Surrogate-model predictions

With estimated HSE06, we obtain for the As_Zn-P_Zn complex in zinc-blende ZnTe a pair binding energy at total charge +1 of 0.27 eV.
With estimated HSE06, we obtain for an extra, interstitial hydrogen atom next to a potassium interstitial in low quartz (SiO2) an equilibrium binding energy at the valence band's top of -0.99 eV.
With ML-estimated HSE06, we obtain for hafnium replacing a zirconium atom beside a Ca_Zr substitution in monoclinic ZrO2 an energy released by the reaction Ca_Zr(0) + Hf_Zr(0) → Ca_Zr–Hf_Zr(0) of 0.02 eV.
Calculations on an extra, interstitial C atom paired with a Cu interstitial in HfZrO4 [Pc] (an ordered alloy) with estimated HSE06 yield a charge-conserving binding energy for C_i(+4) + Cu_i(+2) → C_i–Cu_i(+6) of -0.98 eV.
Calculations on F on O's site next to interstitial Cr in θ-Al2O3 with ML-predicted HSE06 yield a reaction energy gain for F_O(+1) + Cr_i(+2) → F_O–Cr_i(+3) of -1.05 eV.
Calculations on Be at an Al site paired with a Mo atom occupying an Al site in wurtzite AlN [P63mc] with estimated HSE06 yield a complex binding energy with E_F at mid-gap of 0.68 eV.
With ML-HSE06, we obtain for O at a site normally held by N with Zr on the B sublattice as its nearest neighbour in BN [F-43m] an energy lowering upon pairing, O_N(+1) + Zr_B(+1) → O_N–Zr_B(+2) of -0.19 eV.
With estimated DFT-HSE06, we obtain for a defect pair of vanadium at an interstitial site and H at an interstitial site in GaAs a complex binding energy (energy released on pairing) for Fermi level in the middle of the gap of 0.89 eV.
Calculations on S occupying one N site directly beside the S_N substitutional defect in orthorhombic Si2N2O with estimated HSE06 yield a binding energy of the neutral pair of 1.99 eV.
Calculations on the Zr_Y-Cu_i complex in bixbyite Y2O3 with ML-HSE06 yield a binding energy (Fermi level at mid-gap) of 0.02 eV.
Calculations on I on O's site next to interstitial Zn in wurtzite ZnO with surrogate HSE06 yield a binding energy of the complex formed via I_O(+1) + Zn_i(+2) + e⁻ → I_O–Zn_i(+2) of -0.67 eV.
Calculations on a complex of a vacancy left by a missing O atom and Br substituting for O at nearest-neighbour separation in bixbyite In2O3 [Ia-3] with estimated HSE06 yield a binding energy of the complex formed via Br_O(+1) + v_O(+1) + e⁻ → Br_O–v_O(+1) of 0.2 eV.
With surrogate HSE06, we obtain for the nearest-neighbour pair of interstitial H and W occupying one C site in 4H-SiC a complex binding energy for total charge 0 of 1.51 eV.
Calculations on a Cr_i interstitial beside Cl in place of one P atom in zinc-blende InP with ML-predicted HSE06 yield a binding energy (positive if they attract) (Fermi level at the conduction band's bottom) of 0.63 eV.
With ML-HSE06, we obtain for Sn on Si's site next to Zr on Si's site in beta-Si3N4 a binding energy for E_F pinned at mid-gap of -0.09 eV.
With surrogate HSE06, we obtain for the Ca_Hf-Ta_Hf complex in polar orthorhombic HfO2 a charge-conserving binding energy for Ca_Hf(-2) + Ta_Hf(0) → Ca_Hf–Ta_Hf(-2) of 0.16 eV.
With estimated HSE06, we obtain for Zn on Si's site next to interstitial vanadium (V, which isn't a vacancy) in diamond cubic Si [Fd-3m] a binding energy for neutral pair from neutral constituents (isolated defects minus complex) of 2.62 eV.
With estimated HSE06, we obtain for the I_O-Sb_Sc complex in bixbyite Sc2O3 a fixed-charge binding energy (q = -3) of 0.85 eV.
Calculations on a complex of a C atom at an interstitial site and interstitial Fe in monoclinic Ga2O3 with ML-HSE06 yield a binding energy associated with C_i(+1) + Fe_i(+1) → C_i–Fe_i(+2) of 0 eV.
With ML-estimated HSE06, we obtain for a complex of substitutional Cd on the W site and one Mo atom in place of a host W atom at nearest-neighbour separation in tungstenite (WS2) [P63/mmc] a stabilization energy of the pair in Cd_W(-2) + Mo_W(0) → Cd_W–Mo_W(-2) of -0.12 eV.
With ML-HSE06, we obtain for Sn substituting for La next to the N-on-O substitution in hexagonal La2O3 a binding energy (attraction positive) for N_O(-1) + Sn_La(+1) → N_O–Sn_La(0) of 0.85 eV.
Calculations on the nearest-neighbour configuration of Ge on the Zn sublattice and Cl substituting for Se in zinc-blende ZnSe [F-43m] with ML-HSE06 yield a fixed-charge binding energy (q = +1) of 0.67 eV.
Calculations on a vacant Sr site in the first coordination shell of Y substituting for Ti in tetragonal SrTiO3 with ML-estimated HSE06 yield a binding energy when E_F lies at the host's own trapped hole's level of 0.49 eV.
With ML-predicted HSE06, we obtain for the first-neighbour pair formed by substitutional K on the Ga site and the Ca_Ga substitutional defect in wurtzite GaN a binding energy (positive if they attract) (Ca_Ga(0) + K_Ga(0) → Ca_Ga–K_Ga(0)) of 0.93 eV.